Estimates for ideal, clean interfaces

Calculations on the HfN(100)/TiSe<sub>2</sub>(0001) interface with ML-estimated r2SCAN+rVV10 yield a work of separation per unit area of 1.98 J m-2.

Calculations on the OsAl<sub>2</sub>(110)/AlInN<sub>2</sub>(100) [wurtzite (11-20)] interface with ML-estimated r2SCAN+rVV10 yield a work of separation per unit area of 2.32 J m-2.